Approximate values from a learned model (not first-principles results):

[ML-HSE06 + SOC] AlSb/In0.75Ga0.25Sb interface (substrate: GaSb(001)) (remark: this method failed a lab check): hole barrier from the first layer into the second = -0.7 eV
[ML-HSE06 + SOC] In0.1875Al0.125Ga0.6875As/In0.375Al0.3125Ga0.3125As on InP(110) (remark: this method failed a lab check): hole barrier from the first layer into the second = 0.1 eV